Estimates from a network trained on simulations for materials that may not exist (not first-principles results).

When Y6Mg2Cd4Te3 in P2/m, No. 10 is calculated with ML-r²SCAN, the imaginary part of the dielectric function at 633 nm is 14.0.

We ran ML-r²SCAN on LaRhBaF in P4/nmm, No. 129 and found that its imaginary part of the dielectric function at 633 nm is 11.6.

When Ir8PdZnCo6 in Pmmm is calculated with ML-r²SCAN, the imaginary part of the dielectric function at 633 nm is 33.8.

We ran ML-r²SCAN on ordered Ti2.5Zr0.5Ru2 in P4/mmm, No. 123 and found that its imaginary part of the dielectric function at 633 nm is 34.0.

When La3Co2Sn7 in Cmmm, No. 65 is calculated with ML-r²SCAN, the imaginary part of the dielectric function at 633 nm is 22.9.

We ran ML-r²SCAN on Ba2TiNb3Al15Cu2 in P-6m2 and found that its imaginary part of the dielectric function at 633 nm is 25.2.

We ran ML-r²SCAN on ScIr2Si2 in I4/mmm, No. 139 and found that its imaginary part of the dielectric function at 633 nm is 17.6.

When Li2BaMg2Ge2 in R-3m is calculated with ML-r²SCAN, the imaginary part of the dielectric function at 633 nm is 14.6.